According to ML-r2SCAN meta-GGA, Au2CoTi3 (Cmmm) has a lowest plasmon of 12.8 eV.